Properties predicted by machine learning for materials that may not exist

crystal; functional; remark; hole barrier from the first layer into the second [eV]
β-Al1.25Ga0.75O3/β-Al0.25In0.25Ga1.5O3 heterojunction on a (010) β-Al0.75Ga1.25O3 substrate; an ML model of a dielectric-dependent hybrid+SOC; this method failed a lab check; -0.11